compound; space group; method; free-carrier plasma frequency [eV]
MgFeCuAg; P4mm; ML-r2SCAN; 5.95
Gd2RuNi6; Pbam; ML-r2SCAN; 2.95
PrGaSi2; P-3m1; ML-r2SCAN; 4.17
MnPd4Al; Cmmm; ML-r2SCAN; 4.95
Ba2Ir3O9; I23; ML-r2SCAN; 0.97
Zr2CdZn2; I4/mmm; ML-r2SCAN; 3.93
CaLa3Ir; I4mm; ML-r2SCAN; 2.32
Ti2SiRh15W18; Imm2; ML-r2SCAN; 4.03
Fe8Co2Zn; C2/m; ML-r2SCAN; 5.48
Rh6Ga5; I4/mmm; ML-r2SCAN; 4.26
W4O11; P2/c; ML-r2SCAN; 2.71
LaFe12; I4/mmm; ML-r2SCAN; 3.53
Sc2Cu4SbGe3; P-4m2; ML-r2SCAN; 4.05
Zr4NiN2; Cmcm; ML-r2SCAN; 3.22
La8Ga2Al; C2/m; ML-r2SCAN; 2.26
AgCu2TiS4; I-42m; ML-r2SCAN; 1.71